1. amorphous Si55Sc45 oxynitride with 35% N: ML-r2SCAN (remark: a learned potential made the glass) estimated bandgap with tail states 3.1 eV
2. thallium gallium tin telluride (TlGaSnTe$_{3}$) [P-3m1]: ML-r2SCAN+rVV10 bulk modulus B$_{0}$ 30 GPa
3. HoRuGe2 [Pnma]: ML-r2SCAN unscreened plasma frequency 2.7 eV
4. amorphous SiO2/HfO2 with an oxide layer of 75% Th and 25% Sc: ML-r2SCAN (remark: a learned potential made the glass; this method failed a lab check; the HfO2 is largely crystalline) threshold-voltage change (ΔV$_{TH}$) -0.34 V
5. Ca6V2Ga9Ge11 [R3]: ML-HSE06 estimated band gap E$_{g}$ 0.0 eV
6. LaCuO2 [R-3m], N on O's site: ML-HSE06 (remark: further charges may be stable) donor level (+/0) above E$_{v}$ 0.7 eV
7. NiSeO2 [P1], (010) surface, from the bulk band edges: ML-r2SCAN VBM depth below vacuum 5.4 eV
8. Ag alloyed with Pb (T = 600 K): ML-r2SCAN ΔG$_{seg}$ (bulk → GB) -0.3 eV
9. LaY3Ti2Ta2N10 [Amm2], (001) surface: ML-r2SCAN specific surface energy 1.4 J/m^2
10. amorphous Ta44Si42Ac14 oxynitride with 16% N: an ML model of a learned potential density 5.4 g/cc
11. Sr2MgZrTiTeS6 [P-1]: ML-r2SCAN ε$_{∞}$ (r2SCAN) 9
12. calcium aluminum oxide (Ca$_{3}$Al$_{2}$O$_{6}$) [P1], oxygen hopping between interstitial positions, ion charge: 1, path: the easiest: ML-r2SCAN on a learned potential's paths migration energy 0.9 eV
13. β-MoTe$_{2}$(001)/tetragonal AgInSe$_{2}$(101): ML-r2SCAN+rVV10 (remark: this method failed a lab check) work of interfacial separation 0.2 J/m^2
14. nickel palladium oxide (NiPdO$_{3}$) [Cmcm]: ML-PBEsol+U (remark: without LO-TO splitting) highest-frequency Γ mode without LO–TO splitting 656 cm^-1
15. gold rhodium selenide (AuRhSe$_{2}$) [R-3m]: ML-r2SCAN total (electronic + ionic) dielectric constant 14
16. amorphous Si65Ta29Lu6 oxide: ML-r2SCAN with HSE06's shift (remark: a learned potential made the glass; this method failed a lab check) estimated Tauc optical gap 5.3 eV